Estimates, from a fitted model

# ML-estimated elastic stiffness constant C12 of SrLaSb2F15: 21.3 GPa